ML-HSE06 + spin-orbit coupling gives the junction between In0.3125Ga0.6875As0.75Sb0.25 and InGaAs (50% In) grown on InP(001) an estimated band gap of In0.3125Ga0.6875As0.75Sb0.25 of 0.490 eV.

ML-HSE06 + spin-orbit coupling gives the junction between In0.1875Al0.8125As0.8125Sb0.1875 and AlAs grown on InP(001) an estimated band gap of In0.1875Al0.8125As0.8125Sb0.1875 of 1.69 eV.

ML-HSE06 + spin-orbit coupling gives In0.625Al0.25Ga0.125As/In0.5Al0.375Ga0.125As on InP(001) an estimated band gap of In0.625Al0.25Ga0.125As of 0.93 eV.

ML-HSE06 + spin-orbit coupling gives Al0.25Ga0.75As0.8125P0.1875/GaAs0.8125Sb0.1875 on GaAs(001) an estimated band gap of Al0.25Ga0.75As0.8125P0.1875 of 1.79 eV.

ML-HSE06 + spin-orbit coupling gives the junction between In0.0625Al0.9375As0.3125Sb0.6875 and MgSe grown on MgSe0.1875Te0.8125(110) an estimated band gap of In0.0625Al0.9375As0.3125Sb0.6875 of 0.87 eV.

ML-HSE06 + spin-orbit coupling predicts that In0.625Al0.375As0.75Sb0.25/In0.1875Al0.8125As0.25Sb0.75 on InAs(110) has an estimated band gap of In0.625Al0.375As0.75Sb0.25 of 0.71 eV.

ML-HSE06 + spin-orbit coupling gives the junction between In0.5Al0.5As0.3125Sb0.6875 and AlGaSb (25% Al) grown on InP(001) an estimated band gap of In0.5Al0.5As0.3125Sb0.6875 of 0.88 eV.

ML-HSE06 + spin-orbit coupling predicts that Si0.9375Sn0.0625/Sn0.84375Ni0.15625 on Si0.75Ge0.25(001) has an estimated band gap of Si0.9375Sn0.0625 of 0.91 eV.

ML-HSE06 + spin-orbit coupling gives the junction between In0.8125Al0.125Ga0.0625Sb and InAlSb (87.5% In) grown on InAs(001) an estimated band gap of In0.8125Al0.125Ga0.0625Sb of 0.335 eV.

ML-HSE06 + spin-orbit coupling predicts that the junction between InGaAs (62.5% In) and AlGaSb (50% Al) grown on InP(001) has an estimated band gap of In0.625Ga0.375As of 0.518 eV.

ML-HSE06 + spin-orbit coupling gives InAs0.5P0.5/CdSe on InP(001) an estimated band gap of InAs0.5P0.5 of 0.84 eV.

ML-HSE06 + spin-orbit coupling predicts that In0.3125Al0.6875As/AlAs0.0625Sb0.9375 on InP(110) has an estimated band gap of In0.3125Al0.6875As of 1.62 eV.

ML-HSE06 + spin-orbit coupling predicts that GaAs0.9375P0.0625/GaAs0.4375P0.5625 on GaAs0.5625P0.4375(001) has an estimated band gap of GaAs0.9375P0.0625 of 1.47 eV.

ML-HSE06 + spin-orbit coupling predicts that In0.3125Ga0.6875As0.6875P0.3125/MgS0.9375Se0.0625 on In0.375Al0.625As(001) has an estimated band gap of In0.3125Ga0.6875As0.6875P0.3125 of 0.95 eV.

ML-HSE06 + spin-orbit coupling predicts that the junction between GaAsSb (56.25% Sb) and MgSeTe (6.25% Te) grown on InP(001) has an estimated band gap of GaAs0.4375Sb0.5625 of 0.70 eV.

ML-HSE06 + spin-orbit coupling predicts that Ge0.875Sn0.125/Al0.4375Ga0.5625As0.9375Sb0.0625 on AlP0.375Sb0.625(110) has an estimated band gap of Ge0.875Sn0.125 of 0.135 eV.

ML-HSE06 + spin-orbit coupling gives In0.25Al0.25Ga0.5As/AlP on GaAs0.1875P0.8125(001) an estimated band gap of In0.25Al0.25Ga0.5As of 1.34 eV.

ML-HSE06 + spin-orbit coupling predicts that Si0.09375Ge0.90625/In0.125Ga0.875As0.8125P0.1875 on GaAs0.5625Sb0.4375(110) has an estimated band gap of Si0.09375Ge0.90625 of 0.272 eV.

ML-HSE06 + spin-orbit coupling gives the junction between In0.5625Al0.4375As0.6875Sb0.3125 and HgZnSe (62.5% Hg) grown on GaSb(001) an estimated band gap of In0.5625Al0.4375As0.6875Sb0.3125 of 0.84 eV.

ML-HSE06 + spin-orbit coupling predicts that the junction between InGaSb (25% In) and GaAsSb (43.75% Sb) grown on In0.25Ga0.75Sb(001) has an estimated band gap of In0.25Ga0.75Sb of 0.324 eV.

ML-HSE06 + spin-orbit coupling gives the junction between In0.625Al0.375As0.375P0.625 and AlAsP (37.5% P) grown on Ge(110) an estimated band gap of In0.625Al0.375As0.375P0.625 of 1.65 eV.

ML-HSE06 + spin-orbit coupling gives In0.5Ga0.5As0.0625Sb0.9375/AlAs0.375P0.625 on InP(001) an estimated band gap of In0.5Ga0.5As0.0625Sb0.9375 of 0.280 eV.

ML-HSE06 + spin-orbit coupling predicts that the junction between AlAs and SiGe (59.375% Ge) grown on GaP(001) has an estimated band gap of AlAs of 1.55 eV.

ML-HSE06 + spin-orbit coupling gives the junction between In0.5Ga0.5As0.9375Sb0.0625 and Hg0.0625Zn0.9375S0.5625Te0.4375 grown on InP(001) an estimated band gap of In0.5Ga0.5As0.9375Sb0.0625 of 0.55 eV.

ML-HSE06 + spin-orbit coupling gives In0.875Ga0.125As/In0.4375Al0.5625As0.6875Sb0.3125 on In0.375Al0.625As(001) an estimated band gap of In0.875Ga0.125As of 0.369 eV.

ML-HSE06 + spin-orbit coupling gives the junction between CdTe and GaP grown on InP(110) an estimated band gap of CdTe of 0.64 eV.

ML-HSE06 + spin-orbit coupling predicts that the junction between GaAsP (37.5% P) and In0.0625Al0.4375Ga0.5As grown on Ge(110) has an estimated band gap of GaAs0.625P0.375 of 1.56 eV.

ML-HSE06 + spin-orbit coupling predicts that GaAs0.6875Sb0.3125/Si0.03125Ge0.96875 on GaAs(001) has an estimated band gap of GaAs0.6875Sb0.3125 of 0.88 eV.

ML-HSE06 + spin-orbit coupling gives the junction between AlGaP (37.5% Al) and GaAs grown on GaAs(110) an estimated band gap of Al0.375Ga0.625P of 1.89 eV.

ML-HSE06 + spin-orbit coupling gives Si0.59375Ge0.40625/Al0.75Ga0.25As on GaAs(001) an estimated band gap of Si0.59375Ge0.40625 of 0.85 eV.

ML-HSE06 + spin-orbit coupling gives the junction between AlGaP (93.75% Al) and GeSn (3.125% Sn) grown on Si0.5Ge0.5(001) an estimated band gap of Al0.9375Ga0.0625P of 1.91 eV.

ML-HSE06 + spin-orbit coupling gives the junction between GaAs and Hg0.125Cd0.3125Mg0.5625S grown on AlAs0.4375P0.5625(001) an estimated band gap of GaAs of 1.42 eV.